Within ML-r2SCAN, tetragonal Er2Al4Fe4Si3Ge4 in P4/mmm, no. 123 is found to have an elastic constant C66 of 89.4 GPa.
Mg2InGaS5 in I41/acd was studied in ML-r2SCAN+rVV10, where its elastic constant C66 equals 28.0 GPa.
VRu2Ir in Imm2 was studied in ML-r2SCAN, where its elastic constant C66 equals 193.4 GPa.
Within ML-r2SCAN, AgY2RuO8 in Cmmm is found to have an elastic constant C66 of 17.5 GPa.
Within ML-r2SCAN+rVV10, triclinic C10H10Cl8N2Sn in P-1, no. 2 is found to have an elastic constant C66 of 6.6 GPa.
Within ML-r2SCAN, orthorhombic MgTi5Mn6 in Immm, no. 71 is found to have an elastic constant C66 of 50.0 GPa.
Within ML-r2SCAN, monoclinic Nd2SbGe6 in C2/m, no. 12 is found to have an elastic constant C66 of 50.6 GPa.
Within ML-r2SCAN+rVV10, tetragonal TlAgTeS in P4/nmm, no. 129 is found to have an elastic constant C66 of 10.8 GPa.
Within ML-r2SCAN, orthorhombic EuMnCd2Sb2F2 in Pmn21, no. 31 is found to have an elastic constant C66 of 20.6 GPa.
monoclinic Ba3Nb3CoSb6O26 in Pm, no. 6 was studied in ML-r2SCAN, where its elastic constant C66 equals 62.2 GPa.
orthorhombic Ba2MgTe2S in Immm, no. 71 was studied in ML-r2SCAN+rVV10, where its elastic constant C66 equals 21.5 GPa.
orthorhombic Ba6InSn2 in Immm, no. 71 was studied in ML-r2SCAN, where its elastic constant C66 equals 12.0 GPa.
monoclinic Rb6Si2O7 in P21/c, no. 14 was studied in ML-r2SCAN, where its elastic constant C66 equals 19.4 GPa.
Within ML-r2SCAN+rVV10, monoclinic CsLiAcIn5S10 in P21/c, no. 14 is found to have an elastic constant C66 of 21.1 GPa.
Within ML-r2SCAN+U, orthorhombic Rb6Tm2Co4O13 in Pnma, no. 62 is found to have an elastic constant C66 of 28.7 GPa.
Within ML-r2SCAN, orthorhombic NpIrGa in Pnma, no. 62 is found to have an elastic constant C66 of 37.9 GPa.
tetragonal Sc3LaCo4 in P4/mmm, no. 123 was studied in ML-r2SCAN, where its elastic constant C66 equals 47.1 GPa.
tetragonal Al5Ga7 in I4mm, no. 107 was studied in ML-r2SCAN, where its elastic constant C66 equals 14.7 GPa.
Within ML-r2SCAN, tetragonal Ti2AlSi2 in P4/mbm, no. 127 is found to have an elastic constant C66 of 102.4 GPa.
Fe4Co5SbAs3 in Pmma was studied in ML-r2SCAN+rVV10, where its elastic constant C66 equals 69.2 GPa.
monoclinic In3Sn8RhCl4 in C2/m, no. 12 was studied in ML-r2SCAN, where its elastic constant C66 equals 14.6 GPa.
Within ML-r2SCAN, monoclinic Nd2GaGe6 in C2/m, no. 12 is found to have an elastic constant C66 of 52.2 GPa.
C6H12N2O6P2Zn2 in P21/c was studied in ML-r2SCAN+rVV10, where its elastic constant C66 equals 13.4 GPa.
Within ML-r2SCAN, monoclinic Re6O in C2/m, no. 12 is found to have an elastic constant C66 of 188.0 GPa.
Within ML-r2SCAN, tetragonal tin antimonide in I4mm, no. 107 is found to have an elastic constant C66 of 50.2 GPa.
Within ML-r2SCAN, orthorhombic LiBrF4 in Cmcm, no. 63 is found to have an elastic constant C66 of 14.1 GPa.
Within ML-r2SCAN, orthorhombic LaYNiPt in Amm2, no. 38 is found to have an elastic constant C66 of 32.3 GPa.
Within ML-r2SCAN, Er4Ti6AlSb4 in Amm2 is found to have an elastic constant C66 of 75.1 GPa.
monoclinic TaLaN4 in C2, no. 5 was studied in ML-r2SCAN, where its elastic constant C66 equals 58.7 GPa.
orthorhombic Co3ZnGa3 in Pmm2, no. 25 was studied in ML-r2SCAN, where its elastic constant C66 equals 83.3 GPa.
Within ML-r2SCAN, orthorhombic ErNiGe2 in Immm, no. 71 is found to have an elastic constant C66 of 61.3 GPa.
tetragonal Sc3RuIn2 in P4/mmm, no. 123 was studied in ML-r2SCAN, where its elastic constant C66 equals 57.2 GPa.